All values below are estimates from a machine-learned model of what the named method would give, not calculations or measurements. Some random noise has been added.

The entry for substitutional S on the Si site at the interface that SiGe(001) forms with Rh2Ge (remark: an idealized interface) records the surrogate r2SCAN segregation energy (final minus initial energy as the dopant leaves the semiconductor interior for the best interface site) as -2.3 eV.
When a single Cu interstitial and a single Bi atom replacing Sc in adjacent positions in the Sc2O3 (Ia-3) lattice is treated with surrogate HSE06, the defect binding energy (pair and separate parts all uncharged, positive means bound) is 1.0 eV.
Surrogate HSE06 puts the neutral-pair binding energy (positive when the pair is more stable than its separate neutral parts) for interstitial Au as a nearest neighbour of the As_O substitutional defect in La2O3 at 1.4 eV.
[surrogate r2SCAN] The bulk-to-interface transfer energy (dopant energy at the best interface site minus that in the semiconductor) for Ag at an interstitial site in the interfacial region of Rh (fcc)/Ge(110) (remark: an idealized interface) is -2.21 eV.
The surrogate HSE06 binding energy (separated minus paired, all defects neutral) for the nearest-neighbour configuration of Ca on the Y sublattice and an empty Y lattice site in Y2O3 (Ia-3) is -1.2 eV.
Our surrogate HSE06 estimate of the defect-pair binding energy (all species neutral, positive for attraction) for SnO2 (P42/mnm) with one Te atom in place of a host O atom sitting right next to Sr substituting for Sn is 2.75 eV.
Note on a defect pair in Si with the Ag_Si substitutional defect next to Sn on the Si sublattice: pair binding energy (energy of the isolated neutral defects minus that of the neutral pair) with surrogate HSE06 is 0.0 eV.
Going by surrogate r2SCAN, the interface segregation energy (lowest-energy interface site minus semiconductor bulk site) for Zn substituting for Si at the interface that Si(001) forms with alpha-FeSi2 (remark: an idealized interface) should be about -2.5 eV.
Entry for a defect pair in TiO2 (I41/amd) with interstitial Mn next to an interstitial Pd atom: surrogate HSE06 neutral-pair binding energy (positive when the pair is more stable than its separate neutral parts) = about 1.55 eV.
Note that the surrogate HSE06 pair binding strength (energy by which the neutral pair lies below its separate neutral constituents) for a single Mn interstitial adjacent to an extra Mn atom between lattice sites in Si3N4 (P63/m) is 1.8 eV.
Applied to a pair of adjacent defects in ZnSe (F-43m) comprising Co at an interstitial site and a single Ag atom replacing Zn, surrogate HSE06 gives the defect binding energy (pair and separate parts all uncharged, positive means bound) as 2.5 eV.
